amorphous Ga80C20 oxynitride with 65% N
functional: ML-r2SCAN+rVV10
remark: a learned potential made the glass
Young's modulus: 132 GPa

Ge9As22Sb7Te62 glass
functional: ML-r2SCAN+rVV10
remark: a learned potential made the glass
Young's modulus: 20.0 GPa

(HfO2)0.795(Ta2O5)0.181(Al2O3)0.024 glass
functional: ML-r2SCAN+rVV10
remark: a learned potential made the glass
Young's modulus: 133 GPa

Ge15As9Te3Se73 glass
functional: ML-r2SCAN+rVV10
remark: a learned potential made the glass
Young's modulus: 13.3 GPa

Si0.74Ca0.17Al0.09O0.565N0.813 glass
functional: ML-r2SCAN+rVV10
remark: a learned potential made the glass
Young's modulus: 152 GPa

amorphous Ni56La44 oxide
functional: ML-r2SCAN+rVV10
remark: a learned potential made the glass
Young's modulus: 83 GPa

W16Se70S14 glass
functional: ML-r2SCAN+rVV10
remark: a learned potential made the glass
Young's modulus: 17.9 GPa

Ge49Se17S34 glass
functional: ML-r2SCAN+rVV10
remark: a learned potential made the glass
Young's modulus: 32.2 GPa

(TiO2)0.737(Ta2O5)0.073(ZrO2)0.145(Nb2O5)0.045 glass
functional: ML-r2SCAN+rVV10
remark: a learned potential made the glass
Young's modulus: 117 GPa

amorphous Al32Si31B25P12 oxide
functional: ML-r2SCAN+rVV10
remark: a learned potential made the glass
Young's modulus: 61 GPa

(ZnO)0.667(In2O3)0.227(Ga2O3)0.107 glass
functional: ML-r2SCAN+rVV10
remark: a learned potential made the glass
Young's modulus: 100 GPa

amorphous P51N49
functional: ML-r2SCAN
remark: a learned potential made the glass; the modulus is about 15% above a fully relaxed glass's
Young's modulus: 101 GPa

amorphous La46Ti36Al18 oxide
functional: ML-r2SCAN+rVV10
remark: a learned potential made the glass
Young's modulus: 96 GPa

(SnO2)0.383(ZnO)0.383(Al2O3)0.173(Ga2O3)0.062 glass
functional: ML-r2SCAN+rVV10
remark: a learned potential made the glass
Young's modulus: 124 GPa

Si0.62Al0.22Ba0.16O0.829N0.6 glass
functional: ML-r2SCAN+rVV10
remark: a learned potential made the glass
Young's modulus: 111 GPa

Ti30Si13Te57 glass
functional: ML-r2SCAN+rVV10
remark: a learned potential made the glass
Young's modulus: 33.6 GPa

(TeO2)0.667(SiO2)0.229(Nb2O5)0.042(ZnO)0.062 glass
functional: ML-r2SCAN+rVV10
remark: a learned potential made the glass
Young's modulus: 51.6 GPa

Al0.75Hf0.14Si0.11O1.026N0.399 glass
functional: ML-r2SCAN+rVV10
remark: a learned potential made the glass
Young's modulus: 171 GPa

(Ga2O3)0.68(Al2O3)0.32 glass
functional: ML-r2SCAN+rVV10
remark: a learned potential made the glass
Young's modulus: 128 GPa

amorphous Pd45P32Hf23 oxynitride with 8% N
functional: ML-r2SCAN+rVV10
remark: a learned potential made the glass
Young's modulus: 74 GPa

glassy W83Cu14Hf3
functional: ML-r2SCAN
remark: a learned potential made the glass; the modulus is about 15% above a fully relaxed glass's
Young's modulus: 201 GPa

(Al2O3)0.538(HfO2)0.246(SiO2)0.215 glass
functional: ML-r2SCAN+rVV10
remark: a learned potential made the glass
Young's modulus: 142 GPa

Fe81H19 glass (ρ = 2.788 g/cm³)
functional: ML-r2SCAN+rVV10
remark: a learned potential made the glass
Young's modulus: 246 GPa

glassy Zr87Co13
functional: ML-r2SCAN
remark: a learned potential made the glass; the modulus is about 15% above a fully relaxed glass's
Young's modulus: 65 GPa

B0.56Si0.44O0.156N1.043 glass
functional: ML-r2SCAN+rVV10
remark: a learned potential made the glass
Young's modulus: 178 GPa

Ge35As17Se17S31 glass
functional: ML-r2SCAN+rVV10
remark: a learned potential made the glass
Young's modulus: 27.0 GPa

Ag37Te5S58 glass
functional: ML-r2SCAN+rVV10
remark: a learned potential made the glass
Young's modulus: 32.6 GPa

(TiO2)0.74(PbO)0.26 glass
functional: ML-r2SCAN+rVV10
remark: a learned potential made the glass
Young's modulus: 81 GPa

(SiO2)0.563(Al2O3)0.198(CaO)0.24 glass
functional: ML-r2SCAN+rVV10
remark: a learned potential made the glass
Young's modulus: 80 GPa

(SnO2)0.54(K2O)0.227(GeO2)0.233 glass
functional: ML-r2SCAN+rVV10
remark: a learned potential made the glass
Young's modulus: 55 GPa

amorphous Zr78N22 at 2.268 g/cm³
functional: ML-r2SCAN+rVV10
remark: a learned potential made the glass
Young's modulus: 113 GPa

glassy W81Cu19
functional: ML-r2SCAN
remark: a learned potential made the glass; the modulus is about 15% above a fully relaxed glass's
Young's modulus: 202 GPa